Estimated by a model fitted to DFT

At the surrogate HSE06 level, the Cu_i defect with the V_Si defect as its nearest neighbour in α-quartz SiO2 (remark: shallow levels aren't counted) shows an energy of the -1/-2 transition above the valence band top of 5.02 eV.

According to surrogate HSE06, vanadium in an interstitial position adjacent to Cu in an interstitial position in sapphire (aluminium oxide) (remark: shallow levels aren't counted) has a transition level above valence band (+5/+4) of 1.54 eV.

According to ML-estimated HSE06, the Sc_Si substitutional defect in the first coordination shell of Cu substituting for C in 4H-SiC (remark: shallow levels aren't counted) has a ε(+1/0) above the valence band maximum of 0.61 eV.

At the ML-estimated HSE06 level, the Cu interstitial with an interstitial Cl atom as its nearest neighbour in diamond cubic Si [Fd-3m] shows a binding energy (positive if they attract) (Cl_i(+1) + Cu_i(+1) → Cl_i–Cu_i(+2)) of -0.06 eV.

At the ML-HSE06 level, a complex of a N vacancy and interstitial Cu in cubic BN shows an energy released by the reaction v_N(+1) + Cu_i(+2) → v_N–Cu_i(+3) of 0.43 eV.

According to estimated HSE06, the nearest-neighbour pair of Si at a site normally held by Al and Sn occupying one Al site in 2H-AlN (remark: shallow levels aren't counted) has a E(+2/0) − E_VBM of 3.87 eV.

At the estimated HSE06 level, Ge on Ga's site next to O on As's site in ZB GaAs (remark: shallow levels aren't counted) shows a transition level for +2/0 relative to the VBM of 0.33 eV.

At the estimated HSE06 level, a nearest-neighbor pair of Hf at a Ga site and Ag on the Ga site in β-Ga2O3 (remark: shallow levels aren't counted) shows a 0/-1 level, VBM-referenced of 1.54 eV.